Machine-learning estimates, not calculations

| Compound | Theory | Remark | Ideal work of separation (W_sep) [J m⁻²] |
|---|---|---|---|
| InTe (100) (Fm-3m) deposited on ScNiSb (100) (F-43m) | surrogate r2SCAN+rVV10 | this method failed a lab check: work of separation | 1.6 |